potassium tetrachloroaurate (space group C2/c, monoclinic) by ML-r2SCAN and r2SCAN+rVV10 => ionic part of the relative permittivity 1.85
MgZrPd2Bi2 (space group I-42d) by ML-r²SCAN => ionic part of the relative permittivity 4.8
Cu2F8GdTl (space group I422, tetragonal) by ML-r²SCAN => ionic part of the relative permittivity 7.7
MnNa3O8P2 (space group P-1, triclinic) by ML-r2SCAN+U and HSE06 => ionic part of the relative permittivity 5.8
BaMn7O10Ra2 (space group Pmm2, orthorhombic) by ML-r2SCAN+U and HSE06 => ionic part of the relative permittivity 12.1
cesium calcium fluoride (space group Pm-3m, cubic) by ML-r2SCAN+U and HSE06 => ionic part of the relative permittivity 6.0
BaO5Tm2Zn (space group Pnma, orthorhombic) by ML-r²SCAN => ionic part of the relative permittivity 14.2
Ag3Al4Li9S12 (space group C2, monoclinic) by ML-r²SCAN => ionic part of the relative permittivity 3.92
Au2CuLi2O17Zr6 (space group C2/m, monoclinic) by ML-r²SCAN => ionic part of the relative permittivity 13.6
Ag15As2P3Se10Te10 (space group Pm, monoclinic) by ML-r²SCAN => ionic part of the relative permittivity 4.7
zinc pyrovanadate (space group P-1, triclinic) by ML-PBEsol+U => ionic part of the relative permittivity 10.8
bismuth dioxide (space group Pnnm, orthorhombic) by ML-r2SCAN and r2SCAN+rVV10 => ionic part of the relative permittivity 17.0
GaIn2O12P3 (space group P63/m, hexagonal) by ML-r²SCAN => ionic part of the relative permittivity 4.41
MgMnO3 ilmenite by ML-PBEsol+U => ionic part of the relative permittivity 7.0
AuKO8Se2 (space group C2/m, monoclinic) by ML-r²SCAN => ionic part of the relative permittivity 3.51
Bi2ClO4Tm (space group P4/mmm, tetragonal) by ML-r2SCAN and HSE06 => ionic part of the relative permittivity 18.7
Cd2CuGaS2Se2 (space group Cm, monoclinic) by ML-r2SCAN and r2SCAN+rVV10 => ionic part of the relative permittivity 3.86
BaInKTe2 (space group P2, monoclinic) by ML-r2SCAN+U and HSE06 => ionic part of the relative permittivity 5.9
MoO6Sr3 (space group P21/c, monoclinic) by ML-r²SCAN => ionic part of the relative permittivity 21.2
F14K2MgTi2 (space group C2/m, monoclinic) by ML-r2SCAN and HSE06 => ionic part of the relative permittivity 4.7
Al3La2Mo3NdO18 (space group Cmmm, orthorhombic) by ML-r²SCAN => ionic part of the relative permittivity 17.1
Ba2LuS5Y (space group Cmc21, orthorhombic) by ML-r2SCAN and r2SCAN+rVV10 => ionic part of the relative permittivity 8.6
O7SrV3 (space group Pnma, orthorhombic) by ML-r2SCAN+U and HSE06 => ionic part of the relative permittivity 4.09
Y2Ag3GaS6 (space group C2/m) by ML-r²SCAN => ionic part of the relative permittivity 13.3